A machine-learned model estimated all of the following values to approximate the stated functional; they are not calculations or measurements. Some random noise has been added.

This section concerns interstitial B taken up by the O vacancy in rutile SnO2, whose neutral-pair binding energy in ML-estimated HSE06 is about -0.4 eV.
As for a defect pair in SiGe, ordered as zinc blende (the real alloy is random) with substitutional Ba on the Si site next to one Hf atom in an interstitial position, the association energy (energy released on pairing, with all species neutral) with ML-estimated HSE06 comes out at 3.0 eV.
According to ML-estimated r2SCAN, the segregation energy (minimum dopant energy over interface sites minus its energy within the semiconductor) for N substituting for Si at the boundary between Si(111) and a film of Pt2Sn3 (remark: an idealized interface) equals about -1.6 eV.
Estimated incremental binding energy (separate cluster and interstitial minus the combined complex, all neutral) for one Ni atom in an interstitial position added to a vacancy with three Al on neighbouring lattice sites in silicon (ML-estimated HSE06): 1.7 eV.
Using ML-estimated r2SCAN, we find that the segregation energy per atom (most stable interface position minus a position inside the semiconductor) for one Li atom in an interstitial position placed at the TaGe2-on-Ge(110) interface (remark: an idealized interface) is -0.9 eV.
Within the ML-estimated HSE06 approximation, the total vacancy-dopant binding energy for the MgSbV cluster in Ge (Fd-3m) (remark: all defects neutral) takes the value 3.9 eV.
The value we adopt for the ML-estimated r2SCAN dopant segregation energy (best interface site relative to the semiconductor interior, negative if the interface is preferred) of the ScAs/Si(001) heterointerface hosting interstitial Na (remark: an idealized interface) is about -1.3 eV.
